# Output of a DFT surrogate

[ML-r2SCAN] cubic SrB₅O₇F₃ in F4̄3m, evaluated at temperature T = 300 K: median τ of heat-carrying phonons = 1.11 ps
[ML-r2SCAN] CsCa7Mg3P3O18 in Cm, at 300 K: median τ of heat-carrying phonons = 2.99 ps
[ML-r2SCAN+U] ZnTi(CO3)2 in R-3, at 300 K: median τ of heat-carrying phonons = 3.64 ps
[ML-r2SCAN] orthorhombic GaMgON in Pca2₁, evaluated at temperature T = 300 K: median τ of heat-carrying phonons = 45 ps
[ML-r2SCAN+U] tetragonal NiCs₂F₄ in I4/mmm, evaluated at temperature T = 300 K: median τ of heat-carrying phonons = 11.0 ps
[ML-r2SCAN+U] Ba3VZn4C8O24 in R-3, at 300 K: median τ of heat-carrying phonons = 6.0 ps
[ML-r2SCAN] orthorhombic Ta₃RbO₈ in Cmcm, evaluated at temperature T = 300 K: median τ of heat-carrying phonons = 6.1 ps
[ML-r2SCAN] trigonal V₂PtCaO₈ in P3̄m1, evaluated at temperature T = 300 K: median τ of heat-carrying phonons = 3.30 ps
[ML-r2SCAN+U] rhombohedral SnCoF₆ in R3̄, evaluated at temperature T = 300 K: median τ of heat-carrying phonons = 6.5 ps
[ML-r2SCAN] trigonal Mg₂BaS₃ in P3̄m1, evaluated at temperature T = 300 K: median τ of heat-carrying phonons = 2.83 ps
[ML-r2SCAN] HoSeCl in P4/nmm, at 300 K: median τ of heat-carrying phonons = 4.9 ps
[ML-r2SCAN+U] tetragonal Mo₃FeCa₂AsO₁₅ in I4₁/a, evaluated at temperature T = 300 K: median τ of heat-carrying phonons = 2.99 ps
[ML-r2SCAN] rhombohedral Ta₂BaRb₂O₇ in R3̄m, evaluated at temperature T = 300 K: median τ of heat-carrying phonons = 6.4 ps
[ML-r2SCAN] LiAl(SeO4)2 in C2, at 300 K: median τ of heat-carrying phonons = 2.10 ps
[ML-r2SCAN] tetragonal Ag₂BaO₄ in I4₁/a, evaluated at temperature T = 300 K: median τ of heat-carrying phonons = 28.9 ps
[ML-r2SCAN+rVV10] monoclinic PdLi₂Br₄ in C2/m, evaluated at temperature T = 300 K: median τ of heat-carrying phonons = 5.5 ps